Within ML-r²SCAN, LaNpF6 in Imm2 (temperature: 300) is found to have a direction-averaged phonon thermal conductivity of the isotopically pure crystal at 300 K from the Boltzmann transport equation with r2SCAN of 2.1 W/m·K.
Within ML-r²SCAN, CaLaAgS3 in Pnma (temperature: 300) is found to have a direction-averaged phonon thermal conductivity of the isotopically pure crystal at 300 K from the Boltzmann transport equation with r2SCAN of 1.2 W/m·K.
Within ML-r2SCAN+rVV10, LaYS3 (lanthanum yttrium sulfide) in P21/m is found to have a direction-averaged phonon thermal conductivity of the isotopically pure crystal at 300 K from the Boltzmann transport equation with r2SCAN of 3.2 W/m·K.
NaBiS2 (sodium bismuth sulfide) in R-3m was studied in ML-r2SCAN+rVV10, where its direction-averaged phonon thermal conductivity of the isotopically pure crystal at 300 K from the Boltzmann transport equation with r2SCAN equals 2.0 W/m·K.
Within ML-r²SCAN, NaLuMn6S8 in P-3m1 (temperature: 300) is found to have a direction-averaged phonon thermal conductivity of the isotopically pure crystal at 300 K from the Boltzmann transport equation with r2SCAN of 2.8 W/m·K.
Ag2MnSiS4 in Pc was studied in ML-r²SCAN, where its direction-averaged phonon thermal conductivity of the isotopically pure crystal at 300 K from the Boltzmann transport equation with r2SCAN equals 0.6 W/m·K.
Li2ScTiO4 in Cc (for T = 300 K) was studied in ML-r2SCAN+U, where its monoisotopic lattice thermal conductivity equals 7 W/m·K.
Within ML-r2SCAN+rVV10, Al4Sb3As in P-43m (for T = 300 K) is found to have a monoisotopic lattice thermal conductivity of 46 W/m·K.
Within ML-r²SCAN, LiBS2 (lithium metathioborate) in P21 (for T = 300 K) is found to have a monoisotopic lattice thermal conductivity of 2.3 W/m·K.
Ca4FeO6 in R-3c (at 300 K) was studied in ML-r²SCAN, where its monoisotopic lattice thermal conductivity equals 4 W/m·K.
KLi6SbO6 in R-3m (for T = 300 K) was studied in ML-r²SCAN, where its monoisotopic lattice thermal conductivity equals 9 W/m·K.
Ca2ZnMnO5 in Cmc21 (at 300 K) was studied in ML-r2SCAN+U, where its monoisotopic lattice thermal conductivity equals 5 W/m·K.